Rough figures, taken from calculations and perturbed at random

[approximate DFT-HSE06] monoclinic HfO2 (P21/c, No. 14), (In_{Hf} + In_{Hf}) complex: pair binding energy (positive means attraction) for neutral pair from neutral constituents = 0.91 eV